A fitted model's guesses for possibly hypothetical materials (not calculations)

We ran ML-r²SCAN on tetragonal Sr6Bi5Pb6O10 [No. 123] and found that its interband ε2 (5 eV) is 5.38.

When Y2WRu3 [P63/mmc] is calculated with ML-r²SCAN, the permittivity at 633 nm (ε2) is 30.8.